Compound & Symmetry & Case & Functional & Tensile surface stress averaged over directions [N/m] \\
\hline
BHfRh2Ru & P4/mmm, tetragonal & (211) surface plane & ML-DFT (r2SCAN) & 2.02 \\
Co2HfNP & Cmcm, orthorhombic & (001) surface plane & ML-DFT (r2SCAN) & 1.43 \\
As2BaO4 & C2, monoclinic & (100) surface plane & ML-r2SCAN+rVV10 & 0.08 \\
AgInMg2S4 & I-42m, tetragonal & (001) surface plane & ML-r2SCAN+rVV10 & -0.54 \\
O4SnTi & I2_12_12_1, orthorhombic & (001) surface plane & ML-DFT (r2SCAN) & 1.13 \\
tantalum carbide & P-62m, hexagonal & (10-11) surface plane & ML-DFT (r2SCAN) & 1.91 \\
PtScSi & Pnma, orthorhombic & (101) surface plane & ML-DFT (r2SCAN) & 0.55 \\
Ca2GeN2 & Cmce, orthorhombic & (100) surface plane & ML-DFT (r2SCAN) & 1.15 \\
Ca2Pd4Sn3 & Cmce, orthorhombic & (100) surface plane & ML-DFT (r2SCAN) & 1.13 \\
S4Zr5 & I4/m, tetragonal & (211) surface plane & ML-DFT (r2SCAN) & 0.46 \\
GeMnRh6 & P4/mmm, tetragonal & (201) surface plane & ML-DFT (r2SCAN) & 2.50 \\
WO3 & Pna21 & (012) surface & ML-DFT (r2SCAN) & 1.42 \\
ordered Y2Se0.5S2.5 & C2/m, monoclinic & (11-2) surface plane & ML-r2SCAN+rVV10 & 0.50 \\
MgNNi & P4_2/mmc, tetragonal & (001) surface plane & ML-DFT (r2SCAN) & 1.78 \\
BiOPSr4 & I4mm, tetragonal & (001) surface plane & ML-r2SCAN+rVV10 & 0.78 \\
GeSc4Te4 & C2/m, monoclinic & (101) surface plane & ML-r2SCAN+rVV10 & 0.62 \\